These calculated values have been blurred a little, so none is exact.

Entry for diffusion of O-site F via O vacancies in rock-salt MgO (#225, q = +3) (remark: The guest and the vacancy have formal charges of one sign, so they may repel, and be kept together only by the definition): approximate r2SCAN highest saddle-point energy for solute jumps = about 1.24 eV.
Within the approximate HSE06 approximation, the highest saddle-point energy for solute jumps for diffusion of Cd-site Be via Cd vacancies in zinc-blende CdTe (#216, q = -2) (remark: The lowest form's or the saddle's largest moves, in the smaller cell and then in HSE06, add up to over 0.8 Å, so HSE06's value is less sure) takes the value about 1.8 eV.
In this work, the highest saddle-point energy for solute jumps for diffusion of Ti-site Ga via Ti vacancies in rutile TiO₂ (#136, q = -5) (remark: The guest and the vacancy have formal charges of one sign, so they may repel, and be kept together only by the definition) at the approximate HSE06 level is 1.32 eV.
Question: For N migration by the vacancy mechanism in GaAs (F-43m, zinc-blende, on As's site, paired with a vacancy of As, charge +1), what is the highest saddle-point energy for solute jumps in approximate r2SCAN? Answer: 2.05 eV.
The highest saddle-point energy for solute jumps for diffusion of Ni-site Ti via Ni vacancies in fluorite-type NiSi₂ (#225) (remark: In r2SCAN the search met a form with two or more host atoms on other elements' sites, 1.3 eV under the path's top; The r2SCAN search in 96 sites also met a path whose top is at only about 2.2 eV), according to approximate r2SCAN, is about 2.9 eV.
